Surrogate-model predictions

monoclinic HfO2, 1NN complex of a single In atom replacing Hf with As on the O sublattice; ML-HSE06; binding energy of the pair in charge state +4 1.89 eV